Compound, Space group, Functional, Electron effective mass [electron masses]
KGaO2, "P6_3/mmc, #194", ML-r²SCAN, 0.34
K3LiCr2O8, P2, ML-r²SCAN, 15.1
Rb4Tl3InPb4Br24, P21/c, ML-r2SCAN+rVV10, 1.34
Li2BeH4, Pnma, ML-r²SCAN, 0.74
Sm2Al2Cu6Te3O21, "Fdd2, #43", ML-r²SCAN, 8.3
Li4Ga3Ag2P3O16, "I4mm, #107", ML-r2SCAN+U, 1.94
ordered Cs0.5Na0.5SbCl6, "P2_1/c, #14", ML-r2SCAN+rVV10, 1.58
Ni2Pd3O8, R-3m, ML-r2SCAN+U+rVV10, 1.27
Na2Zn2Al7P9, Imm2, ML-r2SCAN+rVV10, 0.43
ordered K0.5Na0.5Bi2VO6, "P1, #1", ML-r2SCAN+rVV10, 1.96
KCeSe2, "R-3m, #166", ML-r2SCAN+rVV10, 17.3
Ba4Zr4O11, "Pm, #6", ML-r²SCAN, 0.82